Predictions of a model fitted to DFT for real and hypothetical materials (not simulated directly):

the tetragonal TlSe(110)/cubic BaSnO<sub>3</sub>(100) interface was studied in ML-r2SCAN+rVV10 with HSE06 band edges, where its VBM of TlSe relative to BaSnO<sub>3</sub> equals 2.16 eV. Nb<sub>32</sub>Ge<sub>15</sub>B(010) (#8) was studied in ML-DFT (r2SCAN), where its meta-GGA (r2SCAN) adsorption energy for *H equals -1.20 eV.